At the ML-DFT (r2SCAN) level, Ca3In2Al [Cmmm] shows a ħω_p of 5.83 eV.
According to ML-DFT (r2SCAN), Ga$_3$Rh$_2$MnTi$_3$ [P$\bar{6}$2m] has a ħω_p of 2.24 eV.
According to ML-DFT (r2SCAN), In$_3$Zn$_4$PdLa$_2$ [I$\bar{4}$2m] has a ħω_p of 4.31 eV.
According to ML-DFT (r2SCAN), MnSr$_3$O$_6$ [R$\bar{3}$] has a ħω_p of 0.69 eV.
At the ML-DFT (r2SCAN) level, Zn$_2$CeB [P6$_2$22] shows a ħω_p of 1.83 eV.
According to ML-DFT (r2SCAN), CrRu2 [Pnma] has a ħω_p of 3.60 eV.
According to ML-DFT (r2SCAN), TaGaC [P-3m1] has a ħω_p of 4.48 eV.
According to ML-DFT (r2SCAN), Pd$_2$Ni$_6$Fe [C2/m] has a ħω_p of 5.51 eV.